Machine-learning estimates, not calculations

crystal; symmetry; system; functional; pair binding energy (energy cost of separating the pair) for La_Hf¹⁻ + Mn_i¹⁻ ⇌ (La_Hf-Mn_i)²⁻ [eV]
monoclinic HfO2; P21/c; La on Hf's site next to interstitial Mn; ML-HSE06; 0.09